I4/mmm Hf3Te2(001) on Pm-3n W(111) was studied in ML-r²SCAN+rVV10, where its contact potential difference equals -0.29 eV.